# Surrogate-model predictions for materials that may not exist (not simulated directly)

When Fm-3m PbS(100) on F-43m BAs(110), fit 2 is calculated with ML-r²SCAN+rVV10 with HSE06 band edges, the valence band step from BAs to PbS is 0.24 eV.

When the Mg2NF (001) [I41/amd]/CoAl2O4 (111) [Fd-3m] heterojunction is calculated with ML-r²SCAN+rVV10 with HSE06 band edges, the valence band step from CoAl2O4 to Mg2NF is 0.49 eV.